Within ML-DFT (r2SCAN), triclinic MoS2Se (space group P-1) is found to have a cohesive energy Ec of 4.17 eV atom⁻¹.

monoclinic CsCu3HfSe4 (space group P21/m) was studied in ML-DFT (r2SCAN), where its cohesive energy Ec equals 4.11 eV atom⁻¹.

Hf3Mn3Nb3AlIn3Ni3 (space group Imm2) was studied in ML-DFT (r2SCAN), where its cohesive energy Ec equals 4.86 eV atom⁻¹.

tetragonal LiScO2 (lithium scandium oxide) (space group P4mm) was studied in ML-r2SCAN+rVV10, where its cohesive energy Ec equals 6.06 eV atom⁻¹.

Within ML-DFT (r2SCAN), ZrCuPS (space group Pnma) is found to have a cohesive energy Ec of 5.12 eV atom⁻¹.

monoclinic Ga6AsIO14F2 (space group C2/m) was studied in ML-DFT (r2SCAN), where its cohesive energy Ec equals 4.31 eV atom⁻¹.

Within ML-r2SCAN+rVV10, orthorhombic Tl2CdSiTe2S2 (space group Fmm2) is found to have a cohesive energy Ec of 3.24 eV atom⁻¹.

tetragonal BaPt3As (space group I4mm) was studied in ML-DFT (r2SCAN), where its cohesive energy Ec equals 5.12 eV atom⁻¹.

Within ML-DFT (r2SCAN), monoclinic Zn2Au2O3 (space group C2/c) is found to have a cohesive energy Ec of 3.43 eV atom⁻¹.

Within ML-DFT (r2SCAN), monoclinic Ce4Zr2Si2Bi2O19 (space group C2/c) is found to have a cohesive energy Ec of 6.43 eV atom⁻¹.

Within ML-DFT (r2SCAN), orthorhombic Pr3Ni10Mo2As10 (space group Fmm2) is found to have a cohesive energy Ec of 4.54 eV atom⁻¹.

rhombohedral KNa5Nb6O12 (space group R-3m) was studied in ML-DFT (r2SCAN), where its cohesive energy Ec equals 5.72 eV atom⁻¹.